tetragonal Rh4SnGe5 (P4/mmm) by ML-r²SCAN => interband ε2 (0.5 eV) 58
orthorhombic SrTa3Mn3B2P4 (Amm2) by ML-r²SCAN => interband ε2 (0.5 eV) 38.2
Mg2Zr2Zn3 (C2/m) by ML-r²SCAN => interband ε2 (0.5 eV) 53
tetragonal Sc4NbN4 (I4/m) by ML-r²SCAN => interband ε2 (0.5 eV) 25.8
orthorhombic Sc3Si2F (Immm) by ML-r²SCAN => interband ε2 (0.5 eV) 21.9
orthorhombic BaCaAuTe3 (Cmcm) by ML-r²SCAN+rVV10 => interband ε2 (0.5 eV) 20.2
cubic MgHgAsGa (F-43m) by ML-r²SCAN => interband ε2 (0.5 eV) 10.8
TiIrCu2 (R-3m) by ML-r²SCAN => interband ε2 (0.5 eV) 27.2
hexagonal SrCaGa2Cu2Si (P-6m2) by ML-r²SCAN => interband ε2 (0.5 eV) 22.4
tetragonal La2CoTcN (P4/mmm) by ML-r²SCAN => interband ε2 (0.5 eV) 48
orthorhombic CoAl3 (Pnma) by ML-r²SCAN => interband ε2 (0.5 eV) 36.4
orthorhombic Y2Co3Al5 (Cmc21) by ML-r²SCAN => interband ε2 (0.5 eV) 65